Machine-learning estimates, not calculations

compound & method & remark & work of separation [J/m²] \\
\hline
Na(110) deposited on LaB$_6$(111) & surrogate r²SCAN+rVV10 & this method has passed no lab check, and failed one on pairs that react & 0.9 \\
LaCuO$_3$(01-12) (R-3c) covered by Ta$_2$B(101) (I4/mcm) & surrogate r²SCAN+rVV10 & - & 6.8 \\
ZrS(001) (P4/nmm) covered by NiSb(10-10) (P6$_3$/mmc) & surrogate r²SCAN+rVV10 & - & 0.6 \\
AgCl(100) (Fm-3m) covered by Al(111) (Fm-3m) & surrogate r²SCAN+rVV10 & this method failed a lab check: work of separation & 1 \\
Co$_2$Al$_9$(101) (P2$_1$/c) covered by Ta$_4$AlC$_3$(0001) (P6$_3$/mmc) & surrogate r²SCAN+rVV10 & - & 4.3 \\
Pm-3m SmRh(100) on C2/m CoGe(110) & surrogate r²SCAN+rVV10 & - & 3.8 \\
Pt(100) (Fm-3m) covered by Ta$_2$Si(211) (I4/mcm) & surrogate r²SCAN+rVV10 & - & 5.6 \\
PtSi(100) (Pnma) covered by Ti$_3$SiC$_2$(10-12) (P6$_3$/mmc) & surrogate r²SCAN+rVV10 & - & 2.8 \\
P-31c Ti6O(10-10) on P-3m1 CaMg2N2(0001) & surrogate r²SCAN+rVV10 & this method failed a lab check: work of separation & 2.3 \\
I4/mmm Pt2Si(100) on Fm-3m LiI(100) & surrogate r²SCAN+rVV10 & this method failed a lab check: work of separation & 0.6 \\
Fe$_3$O$_4$(110) (Fd-3m) covered by Ti$_3$Se$_4$(10-10) (P6$_3$/m) & surrogate r²SCAN+rVV10 & - & 2 \\
Pt$_3$Sn(111) deposited on KBr(001) & surrogate r²SCAN+rVV10 & this method failed a lab check: a work of adhesion's change between two substrates & 0.5 \\
Im-3m Ta(100) on P-3m1 CaCd2As2(10-11) & surrogate r²SCAN+rVV10 & this method failed a lab check: work of separation & 2.2 \\
Hf$_2$Si(101) (I4/mcm) covered by LaRh$_2$(100) (Fd-3m) & surrogate r²SCAN+rVV10 & - & 4 \\
W(110) (Im-3m) covered by NbRu(111) (P4/mmm) & surrogate r²SCAN+rVV10 & - & 5.3 \\
Mg(10-10) (P6$_3$/mmc) covered by PdGe(111) (Pnma) & surrogate r²SCAN+rVV10 & - & 2.2 \\
RbBr(110) (Fm-3m) covered by SrGd$_2$O$_4$(001) (Pnma) & surrogate r²SCAN+rVV10 & - & 0.4 \\
MgH$_2$(110) (P4$_2$/mnm) covered by Nb$_3$B$_4$(001) (Immm) & surrogate r²SCAN+rVV10 & this method failed a lab check: work of separation & 2.8 \\
Cu$_3$VS$_4$(110) (P-43m) covered by Ti$_3$AlC(110) (Pm-3m) & surrogate r²SCAN+rVV10 & this method failed a lab check: work of separation & 3.2 \\
P-31c Ti6O(10-10) on P4/mmm TiAl(101) & surrogate r²SCAN+rVV10 & - & 3.5 \\
Rh(001) deposited on YB$_6$(111) & surrogate r²SCAN+rVV10 & this method has passed no lab check, and failed one on pairs that react & 3.8 \\
Fm-3m Rh(100) on R-3m B6As(01-12) & surrogate r²SCAN+rVV10 & this method failed a lab check: work of separation & 3.9 \\
MgSb$_2$O$_6$(001) (P4$_2$/mnm) covered by TbHg(100) (Pm-3m) & surrogate r²SCAN+rVV10 & this method failed a lab check: work of separation & 5.1 \\
P4/mbm Nb3B2(110) on I4/mmm Cs2HgO2(001) & surrogate r²SCAN+rVV10 & this method failed a lab check: work of separation & 0.6 \\